| Formula | Symmetry | Theory | Shear modulus [GPa] |
|---|---|---|---|
| CdInSbO | R3m | ML-r2SCAN+rVV10 | 16.2 |